Output of a DFT surrogate for real and hypothetical materials (not calculations)

BaSm(O2)2 in P21/c, (010) surface by ML-r²SCAN -> surface energy 0.57 J/m2